Dy2SnS5 (#55) / ML-r²SCAN / Frohlich coupling strength for holes 1.2
HCr2IO8 (#12) / ML-r2SCAN+rVV10 / calculated density 3.8 g/cm^3
Sr5MnS6 (#12) / ML-HSE / below-gap reflectance 0.13
SrNi12B6 (#166) / ML-r²SCAN / elastic constant C13 116 GPa
YVAl2 (#194) / ML-r²SCAN / Fermi-level spin polarization magnitude 1 %
MgIr3B2 (#191) / ML-r²SCAN / Im ε_inter at ħω = 2 eV 12
La4Co (#139) / ML-r²SCAN / degree of spin polarisation at the Fermi energy 3 %
CaY2Pt9 (#166) / ML-r²SCAN / bandwidth of hyperbolic dispersion 0.00 eV
MnMoGe (#139) / ML-r²SCAN / E 173 GPa
K4Sr2CaI6Cl4 (#4) / ML-r2SCAN+rVV10 / splitting of the top two valence bands 0.00 eV
magnesium boron nitride (#194) / ML-r²SCAN / mean energy of the longitudinal polar phonons 66 meV
Co16BP15 (#8) / ML-r²SCAN / mean atomic volume 11 Å3/atom
Cs2GeP2 (#72) / ML-r²SCAN / splitting of the top two valence bands 0.52 eV
CoIn(BO3)2 (#148) / ML-r2SCAN with spin–orbit coupling / spin-splitting coefficient αVB 0.000 eV Å
InCd (#221) / ML-r²SCAN / Im ε_inter at ħω = 5 eV 0.9
CoNiPt4 (#123) / ML-r²SCAN / 650 nm reflectance 72 %